A fitted model's guesses for possibly hypothetical materials

When a cubic LuIr$_2$ (110)/hexagonal GaAs (11-20) stack is calculated with ML-r2SCAN+rVV10 (remark: this method failed a lab check), the work of interfacial separation is 2.57 J m⁻².

We ran ML-r2SCAN+rVV10 on P2/c InTaO4(010) on F-43m GaAs(110) (remark: this method failed a lab check) and found that its work of interfacial separation is 0.84 J m⁻².

We ran ML-r2SCAN+rVV10 on a cubic HfW$_2$ (111)/tetragonal ZnP$_2$ (001) stack (remark: this method failed a lab check) and found that its work of interfacial separation is 3.25 J m⁻².

We ran ML-r2SCAN+rVV10 on P63/mmc Ti(10-10) on Pm-3m Cu3Au(100) (remark: this method failed a lab check) and found that its work of interfacial separation is 4.25 J m⁻².

When a cubic KBr (110)/hexagonal ZnO (0001)A stack is calculated with ML-r2SCAN+rVV10 (remark: this method failed a lab check), the work of interfacial separation is 0.80 J m⁻².

We ran ML-r2SCAN+rVV10 on Cmc21 Ge2ON2(110) on P42/mnm IrO2(100) (remark: this method failed a lab check) and found that its work of interfacial separation is 2.16 J m⁻².

When P21/c MoO2(10-1) on Pm-3m BaSnO3(110), fit 2 is calculated with ML-r2SCAN+rVV10 (remark: this method failed a lab check), the work of interfacial separation is 2.14 J m⁻².

We ran ML-r2SCAN+rVV10 on Fm-3m Au(100) on P4/nmm AgLaOS(001) (remark: this method failed a lab check) and found that its work of interfacial separation is 1.63 J m⁻².

When a monoclinic Sr$_2$Ru$_3$O$_{10}$ (10-1)/hexagonal MoSe$_2$ (0001) stack is calculated with ML-r2SCAN+rVV10 (remark: this method failed a lab check), the work of interfacial separation is 0.36 J m⁻².

We ran ML-r2SCAN+rVV10 on a rhombohedral GeSb$_2$Te$_4$ (0001)/monoclinic ScAl$_3$N$_4$ (010) [wurtzite (11-20)] stack (remark: this method failed a lab check) and found that its work of interfacial separation is 0.44 J m⁻².

When a hexagonal Pd$_2$Si (10-10)/tetragonal BaSe$_3$ (100) stack is calculated with ML-r2SCAN+rVV10 (remark: this method failed a lab check), the work of interfacial separation is 1.46 J m⁻².

We ran ML-r2SCAN+rVV10 on a tetragonal CuAlSe$_2$ (110)/tetragonal ThOS (001) stack (remark: this method failed a lab check) and found that its work of interfacial separation is 0.63 J m⁻².

When an orthorhombic Co$_2$Si (001)/cubic YP (100) stack is calculated with ML-r2SCAN+rVV10 (remark: this method failed a lab check), the work of interfacial separation is 2.24 J m⁻².

When a hexagonal Sm (0001)/cubic BeSe (110) stack is calculated with ML-r2SCAN+rVV10 (remark: this method failed a lab check), the work of interfacial separation is 1.49 J m⁻².

When a hexagonal MoTe$_2$ (0001)/tetragonal ZnAl$_2$Te$_4$ (100) stack is calculated with ML-r2SCAN+rVV10 (remark: this method failed a lab check), the work of interfacial separation is 0.12 J m⁻².

We ran ML-r2SCAN+rVV10 on I41/a BaAu2O4(100) on P42/mnm GeO2(100) (remark: this method failed a lab check) and found that its work of interfacial separation is 1.30 J m⁻².

When an orthorhombic HfSi$_2$ (021)/cubic InP (111)B stack is calculated with ML-r2SCAN+rVV10 (remark: this method failed a lab check), the work of interfacial separation is 1.73 J m⁻².

We ran ML-r2SCAN+rVV10 on Cmce Ga(001) on Fm-3m NaF(100) (remark: this method failed a lab check) and found that its work of interfacial separation is 0.32 J m⁻².

When an orthorhombic ZrGe$_2$ (001)/hexagonal BN (0001) stack is calculated with ML-r2SCAN+rVV10 (remark: this method failed a lab check), the work of interfacial separation is 0.38 J m⁻².

We ran ML-r2SCAN+rVV10 on F-43m CdSe(110) on P63/mmc YSF(10-10), fit 2 (remark: this method failed a lab check) and found that its work of interfacial separation is 0.43 J m⁻².

We ran ML-r2SCAN+rVV10 on a cubic Pd (110)/hexagonal ZnO (11-20) stack (remark: this method failed a lab check) and found that its work of interfacial separation is 1.66 J m⁻².

We ran ML-r2SCAN+rVV10 on Fm-3m CaO(100) on Pmmn Ag3Sn(100) (remark: this method failed a lab check) and found that its work of interfacial separation is 0.70 J m⁻².

When a monoclinic CuAl (10-1)/tetragonal AgGaS$_2$ (101) stack is calculated with ML-r2SCAN+rVV10 (remark: this method failed a lab check), the work of interfacial separation is 1.50 J m⁻².

When an orthorhombic ZrSi$_2$ (010)/cubic LaMg (100) stack is calculated with ML-r2SCAN+rVV10 (remark: this method failed a lab check), the work of interfacial separation is 3.44 J m⁻².

When P4/nmm ZrSiS(001) on P63/mmc Ru(10-11) is calculated with ML-r2SCAN+rVV10 (remark: this method failed a lab check), the work of interfacial separation is 2.43 J m⁻².

When a hexagonal BeO (0001)B/tetragonal PtS (001) stack, coincidence cell 2 is calculated with ML-r2SCAN+rVV10 (remark: this method failed a lab check), the work of interfacial separation is 0.60 J m⁻².

We ran ML-r2SCAN+rVV10 on P4mm PbTiO3(210) on P63mc BeO(11-20) (remark: this method failed a lab check) and found that its work of interfacial separation is 1.34 J m⁻².

We ran ML-r2SCAN+rVV10 on a rhombohedral Bi$_2$Te$_2$Se (0001)/orthorhombic Ca$_3$AsN (110) stack (remark: this method failed a lab check) and found that its work of interfacial separation is 0.63 J m⁻².

When an orthorhombic GdGaO$_3$ (001)/cubic LiGa (110) stack is calculated with ML-r2SCAN+rVV10 (remark: this method failed a lab check), the work of interfacial separation is 1.77 J m⁻².

When a cubic TiTc (100)/orthorhombic Te$_2$SO$_7$ (110) stack is calculated with ML-r2SCAN+rVV10 (remark: this method failed a lab check), the work of interfacial separation is 3.12 J m⁻².

When R-3 CaSnF6(01-12) on Cmcm BaPdS2(010) is calculated with ML-r2SCAN+rVV10 (remark: this method failed a lab check), the work of interfacial separation is 0.56 J m⁻².

When Cmcm YSi(010) on Im-3m Ta(110) is calculated with ML-r2SCAN+rVV10 (remark: this method failed a lab check), the work of interfacial separation is 2.65 J m⁻².